Estimated by a model fitted to DFT

## Cmce Ga(001) on Pm-3m TiRe(100)
surrogate r²SCAN+rVV10 results
separation work: 4.33 J m-2

## P-3m1 La2O2S(01-11) on P63/mmc BaAgP(10-10)
surrogate r²SCAN+rVV10 results
separation work: 0.55 J m-2